| Compound | Symmetry | System | Theory | Remark | Result |
|---|---|---|---|---|---|
| hcp W | - | dilute Sc dopant | ML-r2SCAN | - | enthalpy of solution from the pure element 0.63 eV |
| Tl in Cu at 700 K | - | - | ML-r2SCAN | - | segregation free energy at grain boundaries (ΔF_seg) -0.73 eV |
| PbSnO3/LaInO3 on Ca0.5Pb0.5HfO3(001) | - | - | an ML model of a dielectric-dependent hybrid with spin–orbit coupling | this method failed a lab check | conduction band discontinuity ΔE_c (positive if higher in LaInO3) 1.48 eV |
| W (110)–Si2N2O (110) (sinoite structure) interface | - | - | ML-r2SCAN+rVV10 with HSE06 band edges | - | φ_Bn 3.85 eV |
| KNdCl4 | P4/mmm | (101) surface | ML-r2SCAN+rVV10 | 4f levels left out | ionization energy 7.43 eV |
| Ta3Sb on a BP (110) substrate | - | - | ML-r2SCAN | - | interface energy per unit area 1.33 J/m^2 |
| In | I4/mmm | dilute Hf solute | ML-r2SCAN | - | enthalpy of solution from the pure element 0.12 eV |
| glassy W0.59As0.41 | - | - | ML-r2SCAN+rVV10 | a learned potential made the glass | energy of formation 0.22 eV atom⁻¹ |
| Ni2VPb | Pmm2, orthorhombic | - | ML-r2SCAN+rVV10 | - | K_0 110 GPa |
| In8Sb3Te7Se5 | P3, trigonal | antisite In on the Te sublattice | ML-HSE06 | further charges may be stable | ε(0/1+) − E_v 0.67 eV |
| Rb2Gd3YCl8 | P-1, triclinic | - | ML-r2SCAN | - | shear elastic modulus 10.5 GPa |
| Be6Ge3Se4S8 | C2/m, monoclinic | - | ML-r2SCAN | - | r2SCAN high-frequency relative permittivity 5.79 |
| ordered AlP0.5As0.5 | I4_1/amd, tetragonal | (1 0 1) surface plane, from the bulk band edges | ML-HSE06 | - | ionization energy 5.33 eV |
| Y (0001)–1L GeS interface | - | - | ML-r2SCAN+rVV10 with HSE06 band edges | this method failed a lab check | φ_Bn 1.15 eV |
| BaSr3Cu | Pm-3m | - | ML-r2SCAN | - | electrical resistivity at 300 K 37.9 micro-ohm cm |
| YbPd | Cmcm, orthorhombic | - | ML-r2SCAN+D4 | - | shear elastic modulus 28.6 GPa |
| Ca2SbTe3Pd5Pt3 | P63/mmc | (10-13) surface | ML-r2SCAN+rVV10 | - | workfunction 4.30 eV |
| Fe2InRh3S8 | R-3m, rhombohedral | (0001) surface plane | ML-r2SCAN+rVV10 | - | surface energy per unit area 0.90 J/m^2 |
| BiSb | R-3m, rhombohedral | - | ML-r2SCAN+rVV10 | - | formation energy 0.01 eV atom⁻¹ |
| Li6Mg2Te7 | P-1, triclinic | - | ML-r2SCAN+U | - | predicted band gap 1.05 eV |
| K7NaTcBr6Cl6 | Fm-3m, cubic | - | ML-r2SCAN+rVV10 | - | hole mass 9.1 m_0 |
| Ca5Cu2Cd | I4/mcm, tetragonal | (2 1 1) surface plane | ML-r2SCAN | - | workfunction 2.88 eV |
| glassy Bi0.81Si0.19O1.59 | - | - | ML-r2SCAN+rVV10 | a learned potential made the glass | dens. 7.64 g/cm^3 |
| CaS2 | I4/mmm, tetragonal | - | ML-r2SCAN+rVV10 | - | shear elastic modulus 30.6 GPa |